ML estimates (not simulated directly).

Calculations on InxGa1−xP (x = 0.75)/Al0.25Ga0.75As0.8125Sb0.1875, pseudomorphic on Al0.625Ga0.375P(110) with ML-HSE06+SOC (remark: this method failed a lab check) yield a valence-band edge of In0.75Ga0.25P above that of Al0.25Ga0.75As0.8125Sb0.1875 of -0.6 eV. With ML-HSE06+SOC, we obtain for In0.375Ga0.625As0.4375Sb0.5625/Zn0.5625Cd0.4375S0.625Se0.375, pseudomorphic on GaSb(001) (remark: this method failed a lab check) a valence-band edge of In0.375Ga0.625As0.4375Sb0.5625 above that of Zn0.5625Cd0.4375S0.625Se0.375 of 1.3 eV. With ML-HSE06+SOC, we obtain for InxGa1−xAs (x = 0.875)/AlAs1−xPx (x = 0.5625), pseudomorphic on InP(110) (remark: this method failed a lab check) a valence-band edge of In0.875Ga0.125As above that of AlAs0.4375P0.5625 of 0.7 eV. With ML-HSE06+SOC, we obtain for In0.625Al0.375P0.375Sb0.625/In0.0625Al0.5Ga0.4375As, pseudomorphic on InP(001) (remark: this method failed a lab check) a valence-band edge of In0.625Al0.375P0.375Sb0.625 above that of In0.0625Al0.5Ga0.4375As of 0.6 eV.